Hf4Ti6CrC6 (P4/mmm) by ML-r2SCAN -> elastic shear modulus 121 GPa
melt-quenched amorphous Te67As24Sb9 by an ML model of a learned potential -> volumetric mass density 5.71 g/cm3
Ir3In6Sb (P21/m, no. 11) by ML-r2SCAN -> Drude plasma frequency 2.96 eV
AlGaAs (Al content 81.25%)/AlAsSb (Sb content 12.5%) heterojunction, strained to GaAs (001) by ML-HSE06 + SOC (remark: this method failed a lab check) -> conduction band step from the first layer to the second layer -0.15 eV
K6ICl5 (C2/m, no. 12) by ML-r2SCAN+rVV10 -> predicted electronic band gap 5.06 eV
GaP(001) covered by Pt3Pb by ML-r2SCAN -> interfacial energy γ -0.30 J m-2
PdNiTe2Se2 (Pm, no. 6) by ML-r2SCAN+rVV10 -> predicted electronic band gap 0.00 eV
double-layer CaSO3 by ML-r2SCAN+rVV10 (remark: this method failed a lab check) -> W_sep 0.302 J m-2
Sc2Ta3Hg2C4 (P-3m1), (0001) surface by ML-r2SCAN -> meta-GGA (r2SCAN) adsorption energy for *F -0.31 eV
monolayer BiOCl on W(110) by ML-r2SCAN+rVV10 with HSE06 band edges (remark: this method failed a lab check) -> electron barrier height -0.41 eV
Ce2O2Te (cerium oxytelluride) (I4/mmm, no. 139), (101)-oriented surface by ML-r2SCAN -> surface energy 0.81 J m-2
melt-quenched amorphous Al2O3-Sc2O3-Ga2O3-CaO (molar ratio 43.5:31.5:10.2:14.8) by ML-HSE06 (remark: a learned potential made the glass) -> predicted Eg (with band tails) 5.13 eV